# Output of a DFT surrogate for known or invented materials (not first-principles results)

amorphous Ga55Al45 oxide was studied in ML-r2SCAN (remark: a learned potential made the glass), where its static dielectric constant equals 10.1.